# Surrogate-model predictions for materials that may not exist

Crystal; Functional; Remark; Mass density [g/cm3]
amorphous Hf47Al36Pt17 oxynitride with 12% N; ML-r²SCAN+rVV10; a learned potential made the glass; 7.74